{"compound": "triclinic La(H₂PS₂)₃·H₂S", "space_group": "P-1", "system": "(110) surface plane, from the bulk band edges", "method": "ML-r2SCAN+rVV10", "E_vac − E_VBM [eV]": 6.48}
{"compound": "monoclinic barium magnesium tantalate", "space_group": "P2₁/c", "method": "ML-r²SCAN", "K_0 [GPa]": 135}
{"compound": "Cu₂As contact on AlGaN₂ (0001)", "method": "ML-r2SCAN with HSE06 band edges", "remark": "this method failed a lab check", "n-type Schottky barrier [eV]": 1.59}
{"compound": "glassy silicon magnesium oxynitride (Si₀.₆₅Mg₀.₃₅O₀.₉₃₁N₀.₄₇₉)", "method": "ML-r²SCAN", "remark": "a learned potential made the glass", "predicted E_g (with band tails) [eV]": 3.37}